formula	space group	system	functional	remark	result
(SnO2)0.532(Al2O3)0.214(SiO2)0.169(In2O3)0.084 glass	-	-	ML-r2SCAN+rVV10	a learned potential made the glass	mass per unit volume 5.15 g/cm3
HfMnSi	Pnma, orthorhombic	Hf diffusing interstitially, path: the easiest	ML-r2SCAN on a learned potential's paths	-	migration energy 1.28 eV
Hf2Si on AlAs(110)	-	-	ML-r2SCAN with HSE06 band edges	this method failed a lab check	n-type Schottky barrier 0.68 eV
K2Hf3Pd9As3P4(20-1)	P21/m, monoclinic	-	ML-r2SCAN+rVV10	-	surface formation energy 1.08 J/m²